melt-quenched amorphous 40.7Al2O3-36.3La2O3-23SiO2 (mol%)
functional: ML-r2SCAN
remark: a learned potential made the glass
formation energy: -3.38 eV atom⁻¹

melt-quenched amorphous Hg21S79
functional: ML-r²SCAN+D3
remark: a learned potential made the glass
formation energy: -0.07 eV atom⁻¹

melt-quenched amorphous 89SiO2-11SrO (mol%)
functional: ML-r2SCAN
remark: a learned potential made the glass
formation energy: -2.96 eV atom⁻¹

melt-quenched amorphous Ge21As22Se32Te25
functional: ML-r²SCAN+D3
remark: a learned potential made the glass
formation energy: -0.01 eV atom⁻¹

melt-quenched amorphous Bi16S84
functional: ML-r²SCAN+D3
remark: a learned potential made the glass
formation energy: -0.01 eV atom⁻¹

amorphous Si87Mg13 oxide
functional: ML-r2SCAN
remark: a learned potential made the glass
formation energy: -2.91 eV atom⁻¹

amorphous Ni48Ta44Si8 oxide
functional: ML-r2SCAN
remark: a learned potential made the glass
formation energy: -2.62 eV atom⁻¹

melt-quenched amorphous Si0.61Ta0.39O1.386N0.539
functional: ML-r2SCAN
remark: a learned potential made the glass
formation energy: -2.30 eV atom⁻¹

amorphous Ti51Si24Ta13La12 oxide
functional: ML-r2SCAN
remark: a learned potential made the glass
formation energy: -3.02 eV atom⁻¹

melt-quenched amorphous Ge37Sb23As9Se31
functional: ML-r²SCAN+D3
remark: a learned potential made the glass
formation energy: -0.02 eV atom⁻¹

melt-quenched amorphous As47Ge16Se37
functional: ML-r²SCAN+D3
remark: a learned potential made the glass
formation energy: -0.01 eV atom⁻¹

amorphous As36Te64
functional: ML-r²SCAN+D3
remark: a learned potential made the glass
formation energy: 0.12 eV atom⁻¹

melt-quenched amorphous Sb31Ga31S38
functional: ML-r²SCAN+D3
remark: a learned potential made the glass
formation energy: -0.37 eV atom⁻¹

melt-quenched amorphous Ta0.57Si0.43O2.118N0.111
functional: ML-r2SCAN
remark: a learned potential made the glass
formation energy: -2.81 eV atom⁻¹

melt-quenched amorphous Ge21As15Si9S55
functional: ML-r²SCAN+D3
remark: a learned potential made the glass
formation energy: -0.28 eV atom⁻¹

melt-quenched amorphous 72.6SiO2-27.4Ta2O5 (mol%)
functional: ML-r2SCAN
remark: a learned potential made the glass
formation energy: -2.92 eV atom⁻¹